ML estimates for possibly hypothetical materials (not first-principles results).

compound & symmetry & case & method & result \\
\hline
LiLuTi2O6 & Pmn2_1 & - & ML-r²SCAN & average lattice thermal conductivity κL at 300 K without isotope scattering (Boltzmann transport equation, r2SCAN) 3.6 W/mK \\
K3Ba2UO6 & C2/m & at 300 K & ML-r2SCAN+U & isotope-pure lattice thermal conductivity (LTC) 2.51 W/mK \\
Sn3Ir2Se3 & R-3 & - & ML-r²SCAN & average lattice thermal conductivity κL at 300 K without isotope scattering (Boltzmann transport equation, r2SCAN) 7.8 W/mK \\
ScInN2 & P3m1 & temperature: 300 & ML-r²SCAN & average lattice thermal conductivity κL at 300 K without isotope scattering (Boltzmann transport equation, r2SCAN) 28.7 W/mK \\
CsZn4(BO3)3 & P2/c & at 300 K & ML-r²SCAN & isotope-pure lattice thermal conductivity (LTC) 1.50 W/mK \\
La2PdSiO6 & P212121 & temperature: 300 & ML-r²SCAN & average lattice thermal conductivity κL at 300 K without isotope scattering (Boltzmann transport equation, r2SCAN) 2.69 W/mK \\
Ba2SnO4 & Imma & - & ML-r²SCAN & average lattice thermal conductivity κL at 300 K without isotope scattering (Boltzmann transport equation, r2SCAN) 2.25 W/mK \\
VMnO(AsO4) & P-1 & at 300 K & ML-r2SCAN+U & isotope-pure lattice thermal conductivity (LTC) 4.4 W/mK \\